Output of a DFT surrogate (not first-principles results):

formula, symmetry, method, constant-volume specific heat capacity at 298 K [J/g·K]
Cs3PS4, Pnma, ML-DFT (r2SCAN), 0.33
orthorhombic CoZnTiMgF8, Amm2, ML-r2SCAN+U, 0.73